Formula	Theory	Remark	Energy of formation from the elements [eV per atom]
amorphous Ca64Hf36 oxide	ML-r2SCAN+rVV10	a learned potential made the glass	-3.40
amorphous In44Sb16Se40	ML-r2SCAN+rVV10	a learned potential made the glass	-0.36
amorphous Fe72Hf7P21	ML-DFT (r2SCAN)	a learned potential made the glass	-0.20
amorphous B4C7Co82Ti7	ML-DFT (r2SCAN)	a learned potential made the glass	0.10